Output of a DFT surrogate for materials that may not exist.

strontium selenite (SrSeO3) (P2_1/c, monoclinic), at T = 300 K
functional: ML-r2SCAN
median vg of heat-carrying phonons: 2.37 km s⁻¹

BCs6ErNb12O36 (P2_1, monoclinic), at T = 300 K
functional: ML-r2SCAN
median vg of heat-carrying phonons: 1.92 km s⁻¹

thulium borate (TmBO3) (P-1, triclinic), at T = 300 K
functional: ML-r2SCAN
median vg of heat-carrying phonons: 2.84 km s⁻¹

ReO3F (P2/c), at 300 K
functional: ML-r²SCAN+rVV10
median vg of heat-carrying phonons: 1.69 km s⁻¹

Cs2PtSeTe (Imm2, orthorhombic), at T = 300 K
functional: ML-r²SCAN+rVV10
median vg of heat-carrying phonons: 1.56 km s⁻¹

K2NiO6Se2 (R-3m, rhombohedral), at T = 300 K
functional: ML-r²SCAN+U
median vg of heat-carrying phonons: 2.62 km s⁻¹

barium titanium sulfide Ba3TiS5 (Pnma, orthorhombic), at T = 300 K
functional: ML-r²SCAN+rVV10
median vg of heat-carrying phonons: 2.12 km s⁻¹

LiO6TeV (P-31c, trigonal), at T = 300 K
functional: ML-r2SCAN
median vg of heat-carrying phonons: 3.24 km s⁻¹

calcium arsenide CaAs4 (P4_12_12, tetragonal), at T = 300 K
functional: ML-r2SCAN
median vg of heat-carrying phonons: 1.73 km s⁻¹

gallium titanium oxide Ga2Ti2O7 (C2/m, monoclinic), at T = 300 K
functional: ML-r2SCAN
median vg of heat-carrying phonons: 3.32 km s⁻¹

AuBrN2 (Pmn2_1, orthorhombic), at T = 300 K
functional: ML-r2SCAN
median vg of heat-carrying phonons: 2.20 km s⁻¹

C14H6S4 (Cmcm, orthorhombic), at T = 300 K
functional: ML-r2SCAN
median vg of heat-carrying phonons: 2.42 km s⁻¹

CuFNbS3 (P-1, triclinic), at T = 300 K
functional: ML-r2SCAN
median vg of heat-carrying phonons: 2.65 km s⁻¹

Al2CaMo2O10Sr (Cm, monoclinic), at T = 300 K
functional: ML-r2SCAN
median vg of heat-carrying phonons: 3.76 km s⁻¹

La(CN2)I (P21/m), at 300 K
functional: ML-r2SCAN
median vg of heat-carrying phonons: 2.07 km s⁻¹

CrO8Sb2V (C2, monoclinic), at T = 300 K
functional: ML-r²SCAN+U
median vg of heat-carrying phonons: 3.80 km s⁻¹

Ga2MnS3Te (P1, triclinic), at T = 300 K
functional: ML-r2SCAN
median vg of heat-carrying phonons: 2.23 km s⁻¹

BaBrF (P4/nmm), at 300 K
functional: ML-r²SCAN+rVV10
median vg of heat-carrying phonons: 1.76 km s⁻¹

Ca2Fe3O3S2 (Pbam, orthorhombic), at T = 300 K
functional: ML-r2SCAN
median vg of heat-carrying phonons: 2.75 km s⁻¹

Na14Sr7Ga2FeSn7 (P21), at 300 K
functional: ML-r2SCAN
median vg of heat-carrying phonons: 1.86 km s⁻¹

manganese tin telluride MnSnTe2 (R-3m, rhombohedral), at T = 300 K
functional: ML-r²SCAN+rVV10
median vg of heat-carrying phonons: 1.63 km s⁻¹

sodium calcium yttrium fluoride NaCaYF6 (P3, trigonal), at T = 300 K
functional: ML-r2SCAN
median vg of heat-carrying phonons: 3.09 km s⁻¹

AsGa2S4 (P4/nnc, tetragonal), at T = 300 K
functional: ML-r2SCAN
median vg of heat-carrying phonons: 2.28 km s⁻¹

lithium titanium oxide Li8TiO6 (R-3, rhombohedral), at T = 300 K
functional: ML-r2SCAN
median vg of heat-carrying phonons: 5.22 km s⁻¹